Estimated by a model fitted to DFT

estimated r²SCAN+rVV10 gives W(110)/TiSi(001) (remark: this method has passed no lab check, and failed one on pairs that react) a work of separation of 4 J/m^2. estimated r²SCAN+rVV10 gives loellingite FeAs2(101) with an orthorhombic RuB2(001) overlayer (remark: this method failed a lab check: work of separation) a work of separation of 2.7 J/m^2. estimated r²SCAN+rVV10 predicts that Pm-3m Ti3AlC(100) on I-42d CdGeAs2(100) (remark: this method failed a lab check: work of separation) has a work of separation of 3 J/m^2. estimated r²SCAN+rVV10 predicts that rhombohedral Bi2GeTe4(0001) with a cubic Nb3Pt(111) overlayer (remark: this method failed a lab check: work of separation) has a work of separation of 2.6 J/m^2.